Machine-learning estimates, not calculations

anatase TiO2 (I41/amd), complex of Lu in place of one Ti atom and a V_Ti vacancy by ML-estimated HSE06 (remark: shallow levels aren't counted) → transition level above valence band (0/-1) 1.23 eV
α-quartz GeO2 (P3121), Ag on Ge's site next to Y on Ge's site by ML-HSE06 (remark: shallow levels aren't counted) → transition level for -1/-2 relative to the VBM 2.77 eV
wurtzite GaN, Si_Ga-Mn_i pair by ML-estimated HSE06 (remark: shallow levels aren't counted) → location of ε(+3/+2) above the valence band edge 1.02 eV
4H-SiC, Si at a C site next to a Sn atom occupying a Si site by estimated HSE06 (remark: shallow levels aren't counted) → transition level above valence band (+1/0) 0.58 eV
monoclinic ZrO2 (P21/c), first-neighbour pair formed by a single Ti atom replacing Zr and interstitial Ni by estimated HSE06 (remark: shallow levels aren't counted) → (+3/+2) level measured from the valence band maximum 0.88 eV
β-Si3N4, Be replacing a Si atom next to Ge on the Si site by surrogate HSE06 (remark: shallow levels aren't counted) → ε(-1/-2) above the valence band maximum 1.51 eV
monoclinic Ga2O3, complex of P at a Ga site and a vacant O site by surrogate HSE06 (remark: shallow levels aren't counted) → transition level above valence band (+4/+2) 2.3 eV
C (Fd-3m), Mo at a C site next to Sn in place of one C atom by estimated HSE06 (remark: shallow levels aren't counted) → +1/0 charge-state transition energy above the VBM 3.06 eV
α-quartz SiO2, complex of Al at a Si site and substitutional Be on the Si sublattice by ML-HSE06 (remark: shallow levels aren't counted) → transition level above valence band (0/-1) 1.9 eV
alpha-Al2O3 (R-3c), first-neighbour pair formed by C substituting for O and Li on the Al sublattice by surrogate HSE06 (remark: shallow levels aren't counted) → ε(+6/+5) − E_V 0.05 eV
monoclinic HfO2 (P21/c), nearest-neighbour pair of a single N atom replacing O and substitutional N on the O site by ML-HSE06 (remark: shallow levels aren't counted) → +1/-2 ionization level above the VBM 2.59 eV
HfZrO4 (Pc), As on Zr's site next to interstitial Cr, an ordered alloy by ML-estimated HSE06 (remark: shallow levels aren't counted) → transition level above valence band (+3/+2) 2.81 eV
wurtzite AlN, C_i-Na_i pair by ML-predicted HSE06 (remark: shallow levels aren't counted) → position of the +2/+1 level above the VBM 1.7 eV
2H-WS2 (P63/mmc), substitutional C on the S site with Y occupying one W site as its nearest neighbour by ML-HSE06 (remark: shallow levels aren't counted) → energy of the -1/-2 transition above the valence band top 0.93 eV
wurtzite BeO (P63mc), nearest-neighbor pair of nitrogen at an oxygen site and substitutional fluorine on the oxygen sublattice by ML-predicted HSE06 (remark: shallow levels aren't counted) → ε(+2/+1) referenced to the valence band edge 0.62 eV
bixbyite In2O3, Sc at an In site beside Li on the In site by ML-predicted HSE06 (remark: shallow levels aren't counted) → transition level for 0/-1 relative to the VBM 1.15 eV
crystalline InGaZnO4, with Ga and Zn ordered in rows, Sc on Ga's site next to a vacancy of Zn by ML-predicted HSE06 (remark: shallow levels aren't counted) → +1/0 charge-state transition energy above the VBM 1.13 eV
Si2N2O (Cmc21), In on Si's site next to W on Si's site by estimated HSE06 (remark: shallow levels aren't counted) → thermodynamic charge transition level (-1/-2) from the valence band 5.88 eV